| Formula | Symmetry | Theory | Result |
|---|---|---|---|
| Ba3Y2Cd2Te6Se2 | P21 | ML-r2SCAN and r2SCAN+rVV10 | high-frequency dielectric constant 6.84 |
| GeNb3O24P6 | R3, no. 146 | ML-r2SCAN | high-frequency dielectric constant ε∞ (r2SCAN) 3.80 |
| AuBr8Fe2 | C2/m, no. 12 | ML-r2SCAN and r2SCAN+rVV10 | high-frequency dielectric constant 5.49 |
| Ba2Se3Zn | Immm, no. 71 | ML-r2SCAN | high-frequency dielectric constant 5.65 |
| Fe2LuNd2O12Rh2Y | P-1, no. 2 | ML-r2SCAN | high-frequency dielectric constant ε∞ (r2SCAN) 6.75 |
| GaLaMg2N5Ta | P1, no. 1 | ML-r2SCAN | high-frequency dielectric constant ε∞ (r2SCAN) 5.80 |
| rubidium silanide | Pnma, no. 62 | ML-r2SCAN | high-frequency dielectric constant 3.18 |
| Nb2O8RhRu | Pnma, no. 62 | ML-HSE06, on the structure from r2SCAN+U | high-frequency dielectric constant (HSE06) 7.99 |
| strontium lutetium oxide | Cmcm, no. 63 | ML-HSE06 | high-frequency dielectric constant 3.73 |
| CsMg4As3 | P4/mmm | ML-r2SCAN and r2SCAN+rVV10 | high-frequency dielectric constant 6.55 |
| CdS2Sn | R-3m, no. 166 | ML-r2SCAN | high-frequency dielectric constant ε∞ (r2SCAN) 12.6 |
| Al2VAsO8 | Pnma | ML-HSE06 | high-frequency dielectric constant 3.49 |
| BNiO4Si | I-4, no. 82 | ML-HSE06 | high-frequency dielectric constant 3.05 |
| AlInO6Tb2 | P21/c, no. 14 | ML-HSE06 | high-frequency dielectric constant 3.89 |
| B4CuNa6O10 | P-1, no. 2 | ML-HSE06 | high-frequency dielectric constant 2.45 |
| silver dicyanamide | P3121, no. 152 | ML-r2SCAN and r2SCAN+rVV10 | high-frequency dielectric constant 3.64 |
| BaGaN7O2Si5 | P1, no. 1 | ML-r2SCAN | high-frequency dielectric constant 3.84 |
| lutetium(III) sulfide | Pnma, no. 62 | ML-r2SCAN | high-frequency dielectric constant ε∞ (r2SCAN) 7.36 |
| F2O14PTa4V | Pmma, no. 51 | ML-HSE06 | high-frequency dielectric constant 4.14 |
| CdSe4Sn3 | Pc, no. 7 | ML-r2SCAN | high-frequency dielectric constant ε∞ (r2SCAN) 12.5 |
| GeO6PdSi | P-31c, no. 163 | ML-r2SCAN and HSE06 | high-frequency dielectric constant 5.60 |
| Ag2MgS4Sn | I-4, no. 82 | ML-HSE06 | high-frequency dielectric constant 5.39 |
| antimony selenoiodide | Pnma, no. 62 | ML-r2SCAN and r2SCAN+rVV10 | high-frequency dielectric constant 10.0 |
| Cu2ZnSiSe3S | Cm | ML-r2SCAN | high-frequency dielectric constant ε∞ (r2SCAN) 7.94 |
| CaCeO3 | Pnma | ML-HSE06 | high-frequency dielectric constant 4.30 |
| AgAuO4Y2 | P-6m2, no. 187 | ML-r2SCAN | high-frequency dielectric constant 4.78 |
| caesium tantalate | Cc, no. 9 | ML-r2SCAN | high-frequency dielectric constant 4.03 |
| LiGa9Te4S6 | P21 | ML-r2SCAN | high-frequency dielectric constant 6.97 |
| Hf2FePtSi2 | I-42d | ML-r2SCAN | high-frequency dielectric constant 17.8 |
| potassium tetrathiovanadate(V) | I-43m, no. 217 | ML-r2SCAN and r2SCAN+rVV10 | high-frequency dielectric constant 4.01 |
| Bi2Cs2F7TeTl | P2/c, no. 13 | ML-HSE06 | high-frequency dielectric constant 3.86 |
| BaCs2La5Np2O19Tc2 | I4/mmm, no. 139 | ML-r2SCANh | high-frequency dielectric constant 4.64 |